compound, symmetry, system, theory, specific surface energy [J/m²]
Rb3N2Sn, P63/mmc, (10-10) surface, ML-DFT-r2SCAN, 0.13
BaNiFeF7, #14, (11-1) surface plane, ML-r2SCAN+U, 0.52
Mg2CoIn2, #139, (001) surface plane, ML-DFT-r2SCAN, 0.61
FeMo2F9, #63, (001) surface plane, ML-r2SCAN+U, 0.73